Surrogate-model predictions

With ML-r2SCAN+rVV10, we obtain for I41md TaP(101) on Pbam Y4C5(010) a work of separation of 2.79 J/m².
Calculations on P63/mmc Zr2InN(0001) on R-3m RbLaS2(0001) with ML-r2SCAN+rVV10 (remark: this method failed a lab check: work of separation) yield a work of separation of 0.33 J/m².